BaYCuSe$_{3}$ [Pnma] by ML-r2SCAN (remark: without LO-TO splitting) → maximum zone-center phonon frequency (no LO-TO splitting) 209 1/cm
Y$_{5}$Cu$_{4}$Ga [P4/mmm], V$_\text{Cu}$ migration, path: the easiest by ML-r²SCAN on a learned potential's paths → migration barrier 0.95 eV
Tl$_{12}$NiTe$_{5}$Pd$_{3}$ [Pnma] by ML-r²SCAN+rVV10 → E$_{f}$ -0.26 eV atom⁻¹
tetragonal scandium gold nitride (Sc7AuN2) [P4/mmm], (001) facet by ML-r2SCAN → r2SCAN-calculated hydrogen adsorption energy ΔE_H -1.04 eV
melt-quenched amorphous Te$_{74}$Ge$_{15}$Sb$_{11}$ by an ML model of a learned potential → ρ 5.65 g/cm3
TaTiN$_{2}$ [Immm] by ML-r2SCAN → α$_{V}$/3 at room temperature 6.6 ppm/K
Br in Au at 400 K by ML-r2SCAN → free energy change per solute atom on segregation from the bulk to grain boundaries -0.63 eV
Mn$_{2}$Cd$_{2}$N (10$\bar{1}$2) surface [P$\bar{3}$m1] by ML-LDA → work function φ 4.34 eV
CaAuTl (010) surface [Pnma] by ML-r2SCAN → work function φ 3.57 eV
Lu$_{6}$Nb$_{24}$SbC$_{29}$ [I4mm] by ML-r2SCAN → E$_{f}$ -0.62 eV atom⁻¹
calcium oxalate [Pmna], F$_\text{O}$ center by ML-HSE06 (remark: further charges may be stable) → charge-state transition level (+/0) referenced to the VBM 2.80 eV
ScNb$_{2}$Mo$_{15}$N$_{14}$ [Im$\bar{3}$] by ML-r2SCAN → E$_{f}$ -0.65 eV atom⁻¹
film of calcium fluoride (110) [Fm$\bar{3}$m] on indium monoselenide (0001) [P6$_{3}$/mmc] by ML-r²SCAN+rVV10 (remark: this method failed a lab check) → separation work 0.25 J/m^2
amorphous Ti0.8Zr0.2O2 on monolayer WS2 by ML-r²SCAN with hybrid band edges (remark: a learned potential made the glass; this method failed a lab check) → electron barrier height 0.18 eV
ZrNiZn$_{2}$ [Cmcm] by ML-PBEsol → bulk resistivity at room temperature 35.4 uOhm cm
amorphous Co81Nb19 oxide by ML-r²SCAN+rVV10 (remark: a learned potential made the glass) → formation energy relative to the pure elements -1.98 eV atom⁻¹
SnSb32O47 [P1] by ML-r2SCAN (remark: without LO-TO splitting) → maximum zone-center phonon frequency (no LO-TO splitting) 738 1/cm
Zn$_{3}$BeTe$_{4}$ [I$\bar{4}$2m], Li$_\text{Zn}$ center by ML-r²SCAN+rVV10 with HSE06 band edges (remark: further charges may be stable) → charge-state transition level (0/−) referenced to the VBM 0.06 eV
Y$_{6}$WO$_{12}$ [R$\bar{3}$], F$_\text{O}$ center, under the most favorable growth conditions for the defect by ML-r²SCAN with HSE06 band edges (remark: further charges may be stable) → defect formation enthalpy with the Fermi energy at midgap -0.69 eV
melt-quenched amorphous SiO$_{2}$-TeO$_{2}$ (36 mol% TeO$_{2}$, balance SiO$_{2}$) by ML-r2SCAN (remark: a learned potential made the glass) → zero-frequency dielectric constant 7.8
ZnAg<sub>2</sub>GeS<sub>4</sub> [I-4, No. 82], Li atom occupying a Zn lattice site (Li<sub>Zn</sub>), at the allowed chemical potentials that minimize its formation energy by ML-r²SCAN with HSE06 band edges (remark: further charges may be stable) → defect formation enthalpy with the Fermi energy at midgap 0.00 eV
a-Al$_{2}$O$_{3}$ covered by tantalum carbide by ML-r2SCAN (remark: a learned potential made the glass; this method failed a lab check) → gate electrode EWF 3.85 eV
CsScHf$_{3}$N$_{5}$ [R3m] by ML-r²SCAN+rVV10 → K$_{0}$ 169 GPa
HgWS$_{4}$ [Pca2$_{1}$] by ML-HSE06 → predicted VBM–CBM gap 1.78 eV